Output of a DFT surrogate for real and hypothetical materials (not simulated directly).

With ML-r²SCAN, we obtain for a solid solution of sulfur in copper at a temperature of 650 K a grain-boundary segregation free energy ΔG_seg of -0.97 eV.
With ML-r²SCAN, we obtain for a solid solution of antimony in copper at a temperature of 800 K a grain-boundary segregation free energy ΔG_seg of -0.71 eV.
With ML-r²SCAN, we obtain for a solid solution of molybdenum in titanium at a temperature of 800 K a grain-boundary segregation free energy ΔG_seg of -0.41 eV.
With ML-r²SCAN, we obtain for a solid solution of lead in palladium at a temperature of 550 K a grain-boundary segregation free energy ΔG_seg of -0.35 eV.
Calculations on a solid solution of scandium in copper at a temperature of 900 K with ML-r²SCAN yield a grain-boundary segregation free energy ΔG_seg of -0.78 eV.
With ML-r²SCAN, we obtain for a solid solution of lead in rhodium at a temperature of 850 K a grain-boundary segregation free energy ΔG_seg of -0.86 eV.
With ML-r²SCAN, we obtain for a solid solution of bismuth in copper at a temperature of 500 K a grain-boundary segregation free energy ΔG_seg of -1.04 eV.
Calculations on a solid solution of carbon in aluminum at a temperature of 700 K with ML-r²SCAN yield a grain-boundary segregation free energy ΔG_seg of -0.46 eV.
Calculations on a solid solution of lithium in aluminum at a temperature of 550 K with ML-r²SCAN yield a grain-boundary segregation free energy ΔG_seg of -0.22 eV.
With ML-r²SCAN, we obtain for a solid solution of bromine in iridium at a temperature of 750 K a grain-boundary segregation free energy ΔG_seg of -1.75 eV.
With ML-r²SCAN, we obtain for a solid solution of oxygen in palladium at a temperature of 850 K a grain-boundary segregation free energy ΔG_seg of -0.50 eV.
Calculations on Cd in Cu at 900 K with ML-r²SCAN yield a grain-boundary segregation free energy ΔG_seg of -0.49 eV.
With ML-r²SCAN, we obtain for a solid solution of nitrogen in gold at a temperature of 800 K a grain-boundary segregation free energy ΔG_seg of -0.30 eV.
Calculations on O dissolved in Co (hcp) at 750 K with ML-r²SCAN yield a grain-boundary segregation free energy ΔG_seg of -0.87 eV.
Calculations on Te in Cu at 550 K with ML-r²SCAN yield a grain-boundary segregation free energy ΔG_seg of -0.95 eV.
Calculations on a solid solution of scandium in copper at a temperature of 700 K with ML-r²SCAN yield a grain-boundary segregation free energy ΔG_seg of -0.80 eV.
Calculations on Tl in Pt at 850 K with ML-r²SCAN yield a grain-boundary segregation free energy ΔG_seg of -0.42 eV.
Calculations on a solid solution of antimony in ruthenium at a temperature of 900 K with ML-r²SCAN yield a grain-boundary segregation free energy ΔG_seg of -0.75 eV.
Calculations on a solid solution of gold in aluminum at a temperature of 400 K with ML-r²SCAN yield a grain-boundary segregation free energy ΔG_seg of -0.47 eV.
With ML-r²SCAN, we obtain for a solid solution of tin in gold at a temperature of 900 K a grain-boundary segregation free energy ΔG_seg of -0.31 eV.
Calculations on Cr in Ag at 800 K with ML-r²SCAN yield a grain-boundary segregation free energy ΔG_seg of -0.03 eV.
Calculations on a solid solution of sulfur in titanium at a temperature of 500 K with ML-r²SCAN yield a grain-boundary segregation free energy ΔG_seg of -0.51 eV.
With ML-r²SCAN, we obtain for a solid solution of chromium in copper at a temperature of 850 K a grain-boundary segregation free energy ΔG_seg of -0.30 eV.
Calculations on a solid solution of selenium in titanium at a temperature of 800 K with ML-r²SCAN yield a grain-boundary segregation free energy ΔG_seg of -0.57 eV.